Surrogate-model predictions

## cubic NdB$_{6}$(111)/cubic NaBr(100)
ML-predicted r²SCAN+rVV10 results
remark: this method failed a lab check: work of separation
work of separation: 0.36 J/m²

## AuCu3-type TmIn$_{3}$(111)/hexagonal AlN(0001)B
ML-predicted r²SCAN+rVV10 results
remark: this method failed a lab check: work of separation
work of separation: 2.79 J/m²

## WC-type ZrTe(10$\bar{1}$0)/tetragonal Ta$_{2}$B(001)
ML-predicted r²SCAN+rVV10 results
work of separation: 1.96 J/m²

## cubic ZnGa$_{2}$O$_{4}$(100)/2H-AgAlO$_{2}$(10$\bar{1}$0)
ML-predicted r²SCAN+rVV10 results
work of separation: 0.96 J/m²

## tetragonal Hf$_{3}$Ge$_{2}$(110)/tetragonal KAgO(101)
ML-predicted r²SCAN+rVV10 results
remark: this method failed a lab check: work of separation
work of separation: 1.82 J/m²

## P4/nmm CuMnAs(100) on Fm-3m PbTe(110)
ML-predicted r²SCAN+rVV10 results
remark: this method failed a lab check: work of separation
work of separation: 1.02 J/m²

## cubic CdS(110)/tetragonal AlGaAs$_{2}$(001) [zincblende (100)]
ML-predicted r²SCAN+rVV10 results
work of separation: 0.72 J/m²

## tetragonal Sn(101)/cubic LaPd$_{3}$(111)
ML-predicted r²SCAN+rVV10 results
work of separation: 2.15 J/m²